Estimates from a network trained on simulations for real and hypothetical materials:

With ML-HSE06, we obtain for Y₃Se₅O₁₄F₇ (P1, no. 1) a predicted band gap E_g of 5.7 eV.